Surrogate-model predictions

Q: What does estimated r2SCAN+rVV10 give for TaSi2 (10-11) (P6422) grown on Sc3InN (110) (Pm-3m)?
A: The work of separation W_sep is 2.71 J/m².

Q: What does estimated r2SCAN+rVV10 give for the Ru (0001)/Si-terminated RuSi (111) interface (remark: this method has passed no lab check, and failed one on pairs that react)?
A: The work of separation W_sep is 4.63 J/m².

Q: What does estimated r2SCAN+rVV10 give for P-3m1 ZrTe2(0001) on I4/mmm Ba2ZnN2(101) (remark: this method failed a lab check: work of separation)?
A: The work of separation W_sep is 0.59 J/m².

Task: estimate the estimated r2SCAN+rVV10 result for Pnma ZrGe(010) on Pm-3m PrCd(100).
Answer: work of separation W_sep 2.29 J/m²